LaVMn (21-30) (P63/mmc, #194) was studied in ML-r²SCAN+rVV10, where its surface energy γ equals 1.2 J/m2.
Sc4NbGa5 (P4/mmm, #123) was studied in ML-r²SCAN, where its formation enthalpy equals -0.6 eV atom⁻¹.
Within ML-HSE, Ag2TiTeO6 (R3, #146) (remark: without LO-TO splitting) is found to have a highest optical phonon frequency at Γ of 708 1/cm.
a Pb (111) contact on AlGaN2 (010) [wurtzite (10-10)] was studied in ML-r²SCAN+rVV10 with HSE06 band edges (remark: this method failed a lab check), where its Φ_Bn equals 2.1 eV.
Within ML-r²SCAN with HSE06 band edges, Na on the Ca site in Ba3CaSi2 (Ibam, #72) (in the growth that favours it most) (remark: further charges may be stable) is found to have a midgap formation energy of 0.4 eV.
The (116) surface of LuCo2Si2 (I4/mmm) was studied in ML-r²SCAN, where its work function equals 4.2 eV.
Zr16In3MoN8 (P-6m2, #187) was studied in ML-r²SCAN, where its shear modulus μ equals 89 GPa.
Ni6RuIr (P4/mmm, #123) was studied in ML-HSE, where its predicted band gap E_g equals 0.0 eV.
Within ML-r²SCAN, crystalline TiAuN2 deposited on ZrO2, interfacial oxygen 2 nm⁻² (remark: a learned potential made the glass) is found to have an unrelaxed work of separation of 3.2 J/m2.
Within ML-r²SCAN+rVV10, LiBr (110) covered by Ta3N5 (110) (remark: this method failed a lab check) is found to have an ideal work of separation (W_sep) of 0.7 J/m2.
Within an ML model of the study of a defect (r²SCAN, against HSE06's band edges), Sn on the Sb site in Ag3SbS4 (Pmn21, #31) (remark: further charges may be stable) is found to have a defect formation energy for a midgap Fermi level, minimized over the allowed atomic chemical potentials of 0.4 eV.
CaLa2Cu2O7 (Pnma, #62) was studied in ML-r²SCAN, where its bulk modulus B_0 equals 143 GPa.
Within ML-r²SCAN, K3In2RhO6 (C2/m, #12) is found to have an ε(0) of 10.
Cs5TlMo6Se5S15 (P63/m, #176) was studied in ML-r²SCAN+rVV10, where its electron band mass equals 5 m_0.
PdSi on GaN (000-1) was studied in ML-r²SCAN, where its energy per unit interface area equals 1.2 J/m2.
glassy titanium lead bismuth lanthanum oxide (Pb/(Ti+Pb+Bi+La) = 0.26, Bi/(Ti+Pb+Bi+La) = 0.2, La/(Ti+Pb+Bi+La) = 0.18) was studied in ML-r²SCAN (remark: a learned potential made the glass), where its static relative permittivity equals 25.
TlAuI2Br6 (P-1, #2) was studied in ML-r²SCAN+rVV10, where its effective mass of a hole (m*_h) equals 1.7 m_0.
the Ti2N (110)/La (111) interface was studied in ML-r²SCAN+rVV10 (remark: this method failed a lab check), where its separation work equals 2.6 J/m2.
MgRh2O4 (100)/rhombohedral BaTiO3 (11-20) was studied in ML-r²SCAN+rVV10 with HSE06 band edges, where its valence-band edge of MgRh2O4 above that of BaTiO3 equals 1.3 eV.
Within ML-r²SCAN, CsLi4H5 (C2/m, #12) is found to have an effective mass of a hole (m*_h) of 1.3 m_0.
Re3TcC2 (10-13) (P-6m2, #187) was studied in ML-r²SCAN, where its work function equals 4.7 eV.
YNiSb (110)/cubic C (100) was studied in ML-r²SCAN+rVV10 with HSE06 band edges, where its valence-band edge of YNiSb above that of C equals 0.9 eV.
Within ML-r²SCAN, ScGa on diamond (111) is found to have an energy per unit interface area of 2.5 J/m2.
TlGa6H16 (P-1, #2) was studied in ML-r²SCAN+rVV10 (remark: without LO-TO splitting), where its highest optical phonon frequency at Γ equals 2220 1/cm.
Within ML-r²SCAN with HSE06 band edges, Ni3Ge on 3C-SiC(110) (remark: this method failed a lab check) is found to have a Φ_Bn of 0.7 eV.
Within ML-r²SCAN+rVV10, the BP (110)/Mg (0001) interface (remark: this method failed a lab check) is found to have a separation work of 1.6 J/m2.
Within ML-r²SCAN on a learned potential's paths, La vacancy diffusion in LaRh2Si2 (I4/mmm, #139) (path: the easiest) is found to have a migration energy barrier of 3.5 eV.
Within ML-r²SCAN+rVV10 with HSE06 band edges, Im-3m W(111) on P-3m1 CaZn2P2(0001) (remark: this method failed a lab check) is found to have a Φ_Bn of 0.6 eV.
Within ML-r²SCAN, Ti6P2N (20-1) (C2/m, #12) is found to have a work function of 4.0 eV.
Within ML-r²SCAN+rVV10 with HSE06 band edges, Re(0001) on LaGaO3(120) (orthorhombic perovskite structure) is found to have a Φ_Bn of 2.3 eV.
Within ML-r²SCAN+rVV10, Na2Ga4O7 (211) (P4/m, #83) is found to have an ionization potential of 5.9 eV.
Sc5RhTe4 (212) (Pmmm, #47) was studied in ML-r²SCAN, where its work function equals 3.4 eV.